Learned estimates of DFT results.

[ML-r²SCAN] Ge₃Ir₄SbY₈ (Amm2): plasma energy ħω_p = 2.48 eV
[ML-r²SCAN+rVV10] Sr7Au5 (C2/m): plasma energy ħω_p = 2.48 eV
[ML-r²SCAN] Ba₂BiSi₆ (P3̄m1): plasma energy ħω_p = 4.11 eV
[ML-r²SCAN] BiEu₂ (Pnma): plasma energy ħω_p = 0.50 eV
[ML-r²SCAN] Co₂PS₃ (P2₁): plasma energy ħω_p = 1.71 eV
[ML-r²SCAN] Er3Ir2Si2 (Cmcm): plasma energy ħω_p = 2.50 eV
[ML-r²SCAN] In5GaSn2 (Pbam): plasma energy ħω_p = 8.06 eV
[ML-r²SCAN] SrNi2 (P6/mmm): plasma energy ħω_p = 3.25 eV
[ML-r²SCAN] Ag2CdIn (Pmm2): plasma energy ħω_p = 7.71 eV
[ML-r²SCAN, from the Fermi surface] LaEuGd3Sc2S8 (R-3m): average Drude plasma frequency = 2.07 eV
[ML-r²SCAN] IrLaNiSb₂ (P4/nmm): plasma energy ħω_p = 3.75 eV
[ML-r²SCAN] Au3In2 (R-3m): plasma energy ħω_p = 7.38 eV
[ML-r²SCAN] AgSc₂Zr (Imm2): plasma energy ħω_p = 3.10 eV
[ML-r²SCAN, from the Fermi surface] DyGe₂Ru₂ (P3m1): average Drude plasma frequency = 4.15 eV
[ML-r²SCAN] PtRuZr₂ (Imma): plasma energy ħω_p = 4.79 eV
[ML-r²SCAN] Ga₅RuY (P4/mmm): plasma energy ħω_p = 4.86 eV
[ML-r²SCAN] Au₅SiSn (P4/mmm): plasma energy ħω_p = 6.57 eV
[ML-r²SCAN] Rh2GaAs (Pmc21): plasma energy ħω_p = 3.49 eV
[ML-r²SCAN] CaYLu4O6 (P4/mbm): plasma energy ħω_p = 3.76 eV
[ML-r²SCAN] Mn2Pd5Sb (Pbam): plasma energy ħω_p = 3.20 eV
[ML-r²SCAN] In₅Zr₃ (Cmmm): plasma energy ħω_p = 3.54 eV
[ML-r²SCAN] InLu₃Si₃Ti₄Y (P4/nmm): plasma energy ħω_p = 2.14 eV
[ML-r²SCAN] Mg₂Pd₉V (P4/mmm): plasma energy ħω_p = 3.52 eV
[ML-r²SCAN] CaSn₂Zn (R3̄m): plasma energy ħω_p = 4.03 eV